Machine-learning estimates, not calculations

ML-predicted r²SCAN+rVV10 run on P-31m Ta2N(0001) on Pmmn CuTe(001) finished: work of separation per unit area = 2.07 J/m²